# Properties predicted by machine learning

We ran ML-r2SCAN+U and HSE06 on MoCs3F6 in #225 and found that its ε∞ is 2.23.